Estimates, from a fitted model

Columns: ML-estimated highest optical mode frequency [cm^-1]; ML-estimated room-temperature thermal conductivity [W/(m K)]; ML-estimated Young modulus [GPa]; ML-estimated linear coefficient of thermal expansion [×10⁻⁶ K⁻¹]
Rb₁₂Ce₂Si₄Pb₂O₁₉ = 984 0.78 51 18
CoEu₂O₆Pd = 610 4.24 150 10
AuCs₂RbN₂ = 906 0.83 22 29
CaTi₂B₂O₈ = 1246 3.18 160 7.5
LuFe1.58Ge0.42 = 294 2.82 160 11
LuH₁.₉₆N₀.₀₁₇O₀.₀₀₃ = 1249 44.2 140 15
La2Ir2O7 = 647 3.16 180 8
Ni₄CaS₈ (#166) = 410 4.07 100 13